Rough figures, taken from calculations and perturbed at random.

The migration energy (Em) parallel to [1 0 1] obtained with approximate r2SCAN meta-GGA for diffusion of interstitial Mn in HfO2 (hafnium(IV) oxide) (P2_1/c, no. 14, monoclinic, doubly positive, unpaired electrons: 3) (remark: If the spin changes on the way, to 5 unpaired electrons, the barrier in r2SCAN could be as low as 2.97 eV; If the spin changes on the way, to 5 unpaired electrons, the barrier in HSE06 could be as low as 2.69 eV) is 3.8 eV.
With approximate r2SCAN meta-GGA, the charge-state transition level (2−/4−) referenced to the VBM for a B-on-Be substitution adjacent to a H interstitial defect in α-beryllium monoxide (remark: B_Be–H_i(-4) may not be converged) is 8.34 eV.
For substitutional Si on the Al or Ga site at the AlN/GaN(0001) heterointerface (0.71×10¹⁴ per cm²), the approximate r2SCAN meta-GGA interfacial segregation energy relative to bulk AlN is -0.2 eV.
The approximate r2SCAN meta-GGA value of the upper-bound migration barrier for 3D percolation for As migration by the interstitial mechanism in HfO2 (Pca21, polar orthorhombic, charge +5) is 3.63 eV.
The approximate HSE06 hybrid DFT prediction for the E_bind for neutral defects (energy cost of separating the pair) of a S-on-P substitution adjacent to a H interstitial defect in zinc-blende gallium monophosphide is 2.5 eV.
Applied to the boron interstitial at site 1 (3 Ti and 5 Ge neighbours) in an amorphous Ti0.50Ge0.50 contact layer on germanium (sample 2), approximate r2SCAN (Ansatz, unrelaxed) gives the segregation energy with respect to a bulk site as about -0.7 eV.
The upper-bound migration barrier for 3D percolation that approximate r2SCAN meta-GGA assigns to Pd migration by the interstitial mechanism in LiTaO3 (R3c, rhombohedral, charge 0) (remark: In r2SCAN a form with the displaced host atom further from the guest, or the host further rearranged, lies up to 0.4 eV below the lowest compact form) is about 0.86 eV.
The energy required to form a vacancy obtained with approximate r2SCAN meta-GGA for migration of the Al_Ti–Vac_Ti pair in Ti (titanium) (P6_3/mmc, no. 194, hcp) is about 2.14 eV.
For a system consisting of a Σ19(331) rhodium grain boundary containing an interstitial sulfur impurity at site 1, the approximate r2SCAN (Ansatz, on a learned potential's structure, mesh ang: 32) segregation energy normalized by the number of defects is -1.43 eV.
Applied to a Ca-on-Al substitution adjacent to a N-on-O substitution in alpha-aluminum(III) oxide (R-3c, no. 167), approximate r2SCAN meta-GGA gives the charge-state transition level (0/−) referenced to the VBM as 1.1 eV.
System: a N-on-O substitution adjacent to a N-on-O substitution in InGaZnO4 (indium gallium zinc oxide) (P2/m, no. 10, an ordered alloy) (remark: N_O–N_O(+4) can rearrange into a lower defect; N_O–N_O(+4) may not be converged; N_O(+4) may not be converged); functional: approximate r2SCAN meta-GGA; E_bind for (N_O–N_O)^•••• formed from N_O^× + N_O^•••• (energy cost of separating the pair): 3.18 eV.
